| crystal | method | remark | conduction band offset (In$_{0.5}$Al$_{0.5}$As$_{0.25}$P$_{0.75}$ relative to In$_{0.25}$Al$_{0.1875}$Ga$_{0.5625}$P) [eV] |
|---|---|---|---|
| In$_{0.25}$Al$_{0.1875}$Ga$_{0.5625}$P–In$_{0.5}$Al$_{0.5}$As$_{0.25}$P$_{0.75}$ heterointerface on a (001) GaAs substrate | ML-HSE06 with spin–orbit coupling | this method failed a lab check | 0.0 |